ML estimates (not calculations)

* AgAlGeO4 (R3c): ML-r2SCAN formation energy per atom -1.96 eV per atom
* Ga$_{3}$Sn$_{3}$Pd$_{5}$ (Amm2): ML-r2SCAN, from the Fermi surface mean intraband plasma frequency 5.00 eV
* C$_{2}$H$_{5}$NaO$_{6}$P$_{2}$Zn(010) surface (P2$_{1}$/c): ML-r2SCAN surface energy 0.43 J/m²
* CaInF$_{5}$ (C2/c), substitutional Sm on the Ca site (Sm$_{\mathrm{Ca}}$): ML-r2SCAN with HSE06 band edges (remark: further charges may be stable; 4f levels left out) (0/+1) defect level above the top of the valence band 5.82 eV
* Cd3TeO2 (Pm): ML-r2SCAN shear modulus G 13.5 GPa
* K$_{2}$HgSiS$_{4}$(120) surface (Pmn2$_{1}$), from the bulk band edges: ML-HSE06 VBM depth below vacuum 5.19 eV
* Pa$\bar{3}$ PdSb$_{2}$(100)/Pmc2$_{1}$ AlInN$_{2}$(100) [wurtzite (11-20)]: ML-r2SCAN+rVV10 (remark: this method failed a lab check) work of separation per unit area 1.43 J/m²
* PtY6Cl10 (P-1): ML-r2SCAN+rVV10 average electron effective mass 1.48 m₀